Surrogate-model predictions

A nearest-neighbor pair of Sr on the Hf site and Ag on the Hf site in Hf0.5Zr0.5O2 in hafnia's polar orthorhombic form, with Hf and Zr in alternate (001) planes was studied in estimated HSE06, where its equilibrium binding energy at the host's own trapped hole's level equals 0.43 eV.
A nearest-neighbor pair of lutetium in place of one indium atom and a boron atom occupying an indium site in bixbyite In2O3 in Ia-3 was studied in estimated HSE06, where its energy gain upon B_In(0) + Lu_In(0) → B_In–Lu_In(0) equals 0.18 eV.
An O_As substitution beside La replacing an Al atom in zinc-blende AlAs in F-43m was studied in estimated HSE06, where its complex binding energy for total charge 0 equals 1.2 eV.
The Li_Hf-Be_i complex in monoclinic HfO2 was studied in estimated HSE06, where its complex binding energy for total charge +1 equals 1.69 eV.
Within ML-predicted HSE06, Te in place of one As atom beside P on the Ga site in zinc-blende GaAs is found to have a reaction energy gain for P_Ga(+2) + Te_As(+1) → P_Ga–Te_As(+3) of -0.96 eV.
A complex of Sc occupying one Al site and an interstitial C atom at nearest-neighbour separation in α-Al2O3 was studied in surrogate HSE06, where its binding energy (attraction positive) for Sc_Al(0) + C_i(-2) → Sc_Al–C_i(-2) equals 0.91 eV.
Within surrogate HSE06, a complex of Al substituting for B and C on the B site in zinc-blende BAs is found to have a binding energy, neutral complex from neutral partners of 0.14 eV.
The Li_Si-Sc_Si complex in β-Si3N4 was studied in ML-estimated HSE06, where its binding energy with pair and constituents neutral equals 1.23 eV.